Surrogate-model predictions

F on O's site next to La on Hf's site in HfO2 in Pca21 was studied in ML-predicted HSE06, where its binding energy (positive if they attract) (F_O(+1) + La_Hf(0) → F_O–La_Hf(+1)) equals 0.25 eV.
Within surrogate HSE06, migration of the In interstitial in 3C-SiC (charge state +3) is found to have a migration barrier of 3.09 eV.